Predictions of a model fitted to DFT:

Calculations on the K–Fe antisite pair in K2FeTe2 in C2 (charge: 0) with ML-r2SCAN meta-GGA yield an energy to exchange two nearby atoms of 1.86 eV.